Mg8ScHf7N16 (P-42m) | ML-r2SCAN meta-GGA | predicted electronic band gap: 0.00 eV
Cs₂Th₂SnTe₆ (C2/m) | ML-r2SCAN+rVV10 (remark: without LO-TO splitting) | maximum zone-center phonon frequency (no LO-TO splitting): 146 cm-1